Predictions of a model fitted to DFT for materials that may not exist (not calculations).

Compound, Functional, Remark, Conduction-band offset (second layer minus the first layer) [eV]
Cd0.6875Mg0.3125S/Al0.9375Ga0.0625As on In0.25Al0.75As(001), ML-HSE06 + spin-orbit coupling, this method failed a lab check, 0.57
"InAs1−xSbx (x = 0.0625)/InxGa1−xSb (x = 0.3125), coherently strained to (001)-oriented InAs", ML-HSE06 + spin-orbit coupling, this method failed a lab check, 0.80